crystal; space group; case; functional; remark; result
ScO(IO3); P1; -; ML-r²SCAN; -; total (electronic + ionic) dielectric constant 13
hexagonal Ti5Si3(0001)/hexagonal Zn(0001) interface; -; -; ML-r2SCAN+rVV10; this method failed a lab check; ideal work of separation (W_sep) 2.8 J m-2
barium orthogermanate; Amm2; -; ML-r²SCAN; -; κL (avg., isotopically pure, 300 K, r2SCAN-BTE) 1.4 W/m·K
NaLi3SiO4; I41/a; S on O's site; ML-DD-RSH-CAM; further charges may be stable; (1+/0) charge transition level above the VBM 3.0 eV